an ML model of the study of a defect (r²SCAN, against HSE06's band edges) gives the Be interstitial in TiO<sub>2</sub> (titanium dioxide) [Pbca] (remark: further charges may be stable) a defect formation energy for a midgap Fermi level, minimized over the allowed atomic chemical potentials of -2.17 eV.

ML-r²SCAN with HSE06 band edges predicts that a vacant S site in ZnBe<sub>4</sub>S<sub>5</sub> [Cmc2<sub>1</sub>] (growth conditions most conducive to defect formation) (remark: further charges may be stable) has a ΔH<sub>f</sub> (E<sub>F</sub> = E<sub>VBM</sub> + E<sub>g</sub>/2) of 2.21 eV.

ML-r²SCAN with HSE06 band edges gives Sn on Al's site in Ca3Al2As4 [C2/c] (in the growth that favours it most) (remark: further charges may be stable) a ΔH<sub>f</sub> (E<sub>F</sub> = E<sub>VBM</sub> + E<sub>g</sub>/2) of 0.86 eV.

an ML model of the study of a defect (r²SCAN+rVV10, against HSE06's band edges) gives the H interstitial in In<sub>3</sub>GaAs<sub>4</sub> [P-43m] (remark: further charges may be stable) a defect formation energy for a midgap Fermi level, minimized over the allowed atomic chemical potentials of 1.52 eV.

ML-r²SCAN+rVV10 with HSE06 band edges predicts that Sb vacancy in MnSbS3 [C2/m] (in the growth that favours it most) (remark: further charges may be stable) has a ΔH<sub>f</sub> (E<sub>F</sub> = E<sub>VBM</sub> + E<sub>g</sub>/2) of 0.56 eV.

ML-r²SCAN+rVV10 with HSE06 band edges gives a substitutional C impurity at the Te site in chalcopyrite silver aluminum telluride (growth conditions most conducive to defect formation) (remark: further charges may be stable) a ΔH<sub>f</sub> (E<sub>F</sub> = E<sub>VBM</sub> + E<sub>g</sub>/2) of 3.00 eV.

ML-r²SCAN with HSE06 band edges predicts that a substitutional Zr impurity at the La site in LaTa<sub>3</sub>O<sub>9</sub> [Pnma] (growth conditions most conducive to defect formation) (remark: further charges may be stable) has a ΔH<sub>f</sub> (E<sub>F</sub> = E<sub>VBM</sub> + E<sub>g</sub>/2) of -0.01 eV.

ML-r²SCAN with HSE06 band edges predicts that a Fe antisite on the Ca site in Ca<sub>3</sub>Fe<sub>2</sub>W<sub>2</sub>O<sub>12</sub> [R3m] (growth conditions most conducive to defect formation) (remark: further charges may be stable) has a ΔH<sub>f</sub> (E<sub>F</sub> = E<sub>VBM</sub> + E<sub>g</sub>/2) of 0.56 eV.

ML-r²SCAN with HSE06 band edges gives a substitutional Ni impurity at the vanadium site in Sr<sub>2</sub>VN<sub>3</sub> [C2/c] (growth conditions most conducive to defect formation) (remark: further charges may be stable) a ΔH<sub>f</sub> (E<sub>F</sub> = E<sub>VBM</sub> + E<sub>g</sub>/2) of 2.37 eV.

ML-r²SCAN with HSE06 band edges predicts that the H interstitial in CaZn<sub>3</sub>O<sub>4</sub> [Cm] (growth conditions most conducive to defect formation) (remark: further charges may be stable) has a ΔH<sub>f</sub> (E<sub>F</sub> = E<sub>VBM</sub> + E<sub>g</sub>/2) of -0.20 eV.

ML-r²SCAN+rVV10 with HSE06 band edges predicts that a substitutional Na impurity at the Mg site in Ba<sub>2</sub>MgAs<sub>2</sub> [Cmc2<sub>1</sub>] (growth conditions most conducive to defect formation) (remark: further charges may be stable) has a ΔH<sub>f</sub> (E<sub>F</sub> = E<sub>VBM</sub> + E<sub>g</sub>/2) of 0.27 eV.

ML-r²SCAN with HSE06 band edges gives a substitutional Cl impurity at the O site in Pb<sub>2</sub>(SO<sub>4</sub>)F<sub>2</sub> (lead fluoride sulfate) [C2/c] (growth conditions most conducive to defect formation) (remark: further charges may be stable) a ΔH<sub>f</sub> (E<sub>F</sub> = E<sub>VBM</sub> + E<sub>g</sub>/2) of 1.79 eV.

ML-r²SCAN+rVV10 with HSE06 band edges gives the H interstitial in AgInSi<sub>2</sub>Se<sub>6</sub> [P-31c] (growth conditions most conducive to defect formation) (remark: further charges may be stable) a ΔH<sub>f</sub> (E<sub>F</sub> = E<sub>VBM</sub> + E<sub>g</sub>/2) of 1.25 eV.

ML-r²SCAN with HSE06 band edges gives a substitutional F impurity at the O site in Lu<sub>2</sub>O<sub>3</sub> (lutetia) [Ia-3] (growth conditions most conducive to defect formation) (remark: further charges may be stable) a ΔH<sub>f</sub> (E<sub>F</sub> = E<sub>VBM</sub> + E<sub>g</sub>/2) of -1.40 eV.

ML-r²SCAN with HSE06 band edges gives the H interstitial in GaAs (gallium arsenide) [F-43m] (growth conditions most conducive to defect formation) (remark: further charges may be stable) a ΔH<sub>f</sub> (E<sub>F</sub> = E<sub>VBM</sub> + E<sub>g</sub>/2) of 2.21 eV.

ML-r²SCAN with HSE06 band edges gives a substitutional Mo impurity at the vanadium site in Sr<sub>2</sub>V<sub>2</sub>O<sub>7</sub> (strontium pyrovanadate) [C2/m] (growth conditions most conducive to defect formation) (remark: further charges may be stable) a ΔH<sub>f</sub> (E<sub>F</sub> = E<sub>VBM</sub> + E<sub>g</sub>/2) of -0.38 eV.